Machine-learning estimates, not calculations

We ran ML-r²SCAN+rVV10 on Fm-3m ThGe(100) on Pm-3m HoMg(100) and found that its interface separation energy is 2.1 J m⁻².
We ran ML-r²SCAN+rVV10 on Fd-3m ZrW2(111) on Fm-3m Li2Te(111) (remark: this method failed a lab check: work of separation) and found that its interface separation energy is 1.4 J m⁻².
We ran ML-r²SCAN+rVV10 on KLaTe₂(0001) with a cubic HfO₂(111) overlayer and found that its interface separation energy is 0.3 J m⁻².
We ran ML-r²SCAN+rVV10 on P63/m Ti3Se4(10-10) on I4/mcm Pt3Ge(101) and found that its interface separation energy is 2 J m⁻².
We ran ML-r²SCAN+rVV10 on FeNi(100) with a TaN(10-11) (P-62m) overlayer and found that its interface separation energy is 3.3 J m⁻².
We ran ML-r²SCAN+rVV10 on Pm-3m CsCl(100) on Fm-3m LiCl(100) and found that its interface separation energy is 0.2 J m⁻².
When Tc(0001) with a Pt₂Ge₃(100) overlayer is calculated with ML-r²SCAN+rVV10, the interface separation energy is 3.3 J m⁻².
We ran ML-r²SCAN+rVV10 on R-3c GaF3(0001) on R-3 Y6WO12(10-11) and found that its interface separation energy is 1.4 J m⁻².
When I4/mmm WSi2(001) on Pnma SrNbO3(010) is calculated with ML-r²SCAN+rVV10, the interface separation energy is 2.2 J m⁻².
We ran ML-r²SCAN+rVV10 on Fd-3m La2Sn2O7(100) on F-43m AlP(100) and found that its interface separation energy is 4.1 J m⁻².
When Ni(100) with a hexagonal C(0001) overlayer is calculated with ML-r²SCAN+rVV10, the interface separation energy is 0.9 J m⁻².
We ran ML-r²SCAN+rVV10 on Nb₂C(100) with a Zr(10-11) overlayer and found that its interface separation energy is 4.4 J m⁻².
When SiSe₂(110) with a CuGaO₂(01-12) overlayer is calculated with ML-r²SCAN+rVV10, the interface separation energy is 0.4 J m⁻².
We ran ML-r²SCAN+rVV10 on CoSi(110) with an YAg(111) overlayer and found that its interface separation energy is 3 J m⁻².
We ran ML-r²SCAN+rVV10 on Cr₅B₃(101) with a NdPt₂(100) overlayer and found that its interface separation energy is 4.2 J m⁻².
When Ba₂BiSbO₆(10-14) with a LaInO₃(001) overlayer is calculated with ML-r²SCAN+rVV10, the interface separation energy is 1.8 J m⁻².
We ran ML-r²SCAN+rVV10 on P63/mmc Ti2InN(0001) on Fm-3m PbSe(100) (remark: this method failed a lab check: work of separation) and found that its interface separation energy is 3.1 J m⁻².
When Cr₂AlC(0001) with a Tc(0001) overlayer is calculated with ML-r²SCAN+rVV10, the interface separation energy is 6.1 J m⁻².
When Pnma ZrPtGe(100) on F-43m CuI(100) is calculated with ML-r²SCAN+rVV10 (remark: this method failed a lab check: work of separation), the interface separation energy is 1.7 J m⁻².
When Mo₂N(001) with a SrGa₄(103) overlayer is calculated with ML-r²SCAN+rVV10, the interface separation energy is 2.3 J m⁻².
When the La(111)/TiO₂(110) (brookite type) interface is calculated with ML-r²SCAN+rVV10 (remark: this method failed a lab check: a work of adhesion's change between two substrates), the work of interfacial separation per unit area is 2.4 J m⁻².
We ran ML-r²SCAN+rVV10 on I4/mmm Gd2BiO2(001) on Cmmm CdUO4(010) (remark: this method failed a lab check: work of separation) and found that its interface separation energy is 2.7 J m⁻².
When the Pt₃Sn(111)/CuAl2-structured Ta₂B(101) interface is calculated with ML-r²SCAN+rVV10 (remark: this method has passed no lab check, and failed one on pairs that react), the work of interfacial separation per unit area is 4.4 J m⁻².
When Ni(111) on Al-ended Ta2AlC(0001) (211 MAX structure) is calculated with ML-r²SCAN+rVV10 (remark: this method has passed no lab check, and failed one on pairs that react), the work of interfacial separation per unit area is 4.5 J m⁻².